Within ML-r2SCAN with hybrid band edges, amorphous Si0.9Ca0.1O1.9 on AlGaAs2 (remark: a learned potential made the glass; this method failed a lab check) is found to have a conduction band discontinuity (Si₀.₉Ca₀.₁O₁.₉ relative to AlGaAs₂) of 2.61 eV.
amorphous Zr0.9Al0.1O1.95 on Si was studied in ML-r2SCAN with hybrid band edges (remark: a learned potential made the glass; this method failed a lab check), where its conduction band discontinuity (Zr₀.₉Al₀.₁O₁.₉₅ relative to Si) equals 1.16 eV.
Ho₀.₆Al₀.₄O₁.₅ deposited on monolayer WS₂ was studied in ML-r2SCAN with hybrid band edges (remark: a learned potential made the glass; this method failed a lab check; 4f levels left out), where its conduction band discontinuity (Ho₀.₆Al₀.₄O₁.₅ relative to WS₂) equals 2.84 eV.
Al₀.₈Hf₀.₂O₁.₆ deposited on Ge₇Sn was studied in ML-r2SCAN with hybrid band edges (remark: a learned potential made the glass; this method failed a lab check), where its conduction band discontinuity (Al₀.₈Hf₀.₂O₁.₆ relative to Ge₇Sn) equals 3.27 eV.
Within ML-r2SCAN with hybrid band edges, Mg₀.₈Si₀.₂O₁.₂ deposited on monolayer WSe₂ (remark: a learned potential made the glass; this method failed a lab check) is found to have a conduction band discontinuity (Mg₀.₈Si₀.₂O₁.₂ relative to WSe₂) of 2.41 eV.
CaO deposited on Ge was studied in ML-r2SCAN with hybrid band edges (remark: a learned potential made the glass; this method failed a lab check), where its conduction band discontinuity (CaO relative to Ge) equals 2.00 eV.
Within ML-r2SCAN with hybrid band edges, Al₀.₈Hf₀.₂O₁.₆ deposited on monolayer MoTe₂ (remark: a learned potential made the glass; this method failed a lab check) is found to have a conduction band discontinuity (Al₀.₈Hf₀.₂O₁.₆ relative to MoTe₂) of 1.69 eV.
Ge₀.₆Al₀.₄O₁.₁N₀.₄₇ deposited on GaN was studied in ML-r2SCAN with hybrid band edges (remark: a learned potential made the glass; this method failed a lab check), where its conduction band discontinuity (Ge₀.₆Al₀.₄O₁.₁N₀.₄₇ relative to GaN) equals 1.24 eV.
Within ML-r2SCAN with hybrid band edges, amorphous Si0.9Dy0.1O1.95 on GaN (remark: a learned potential made the glass; this method failed a lab check; 4f levels left out) is found to have a conduction band discontinuity (Si₀.₉Dy₀.₁O₁.₉₅ relative to GaN) of 3.78 eV.
amorphous La0.7Ta0.3O1.8 on monolayer WSe2 was studied in ML-r2SCAN with hybrid band edges (remark: a learned potential made the glass; this method failed a lab check), where its conduction band discontinuity (La₀.₇Ta₀.₃O₁.₈ relative to WSe₂) equals 2.68 eV.
Within ML-r2SCAN with hybrid band edges, amorphous AlGaO3 on SiGe (remark: a learned potential made the glass; this method failed a lab check) is found to have a conduction band discontinuity (AlGaO₃ relative to SiGe) of 0.64 eV.
Ho₂Si₂O₇ deposited on 4H-SiC was studied in ML-r2SCAN with hybrid band edges (remark: a learned potential made the glass; this method failed a lab check; 4f levels left out), where its conduction band discontinuity (Ho₂Si₂O₇ relative to 4H-SiC) equals 1.57 eV.
Within ML-r2SCAN with hybrid band edges, amorphous Mg0.8Ta0.2O1.3 on monolayer WS2 (remark: a learned potential made the glass; this method failed a lab check) is found to have a conduction band discontinuity (Mg₀.₈Ta₀.₂O₁.₃ relative to WS₂) of 2.62 eV.
Hf₀.₉Sr₀.₁O₁.₁₆N₀.₅ deposited on monolayer WSe₂ was studied in ML-r2SCAN with hybrid band edges (remark: a learned potential made the glass; this method failed a lab check), where its conduction band discontinuity (Hf₀.₉Sr₀.₁O₁.₁₆N₀.₅ relative to WSe₂) equals 1.75 eV.
Si₀.₇Hf₀.₃O₂ deposited on InSb was studied in ML-r2SCAN with hybrid band edges (remark: a learned potential made the glass; this method failed a lab check), where its conduction band discontinuity (Si₀.₇Hf₀.₃O₂ relative to InSb) equals 4.47 eV.
Within ML-r2SCAN with hybrid band edges, amorphous Ti0.7Si0.3O2 on In2AsP (remark: a learned potential made the glass; this method failed a lab check) is found to have a conduction band discontinuity (Ti₀.₇Si₀.₃O₂ relative to In₂AsP) of 2.09 eV.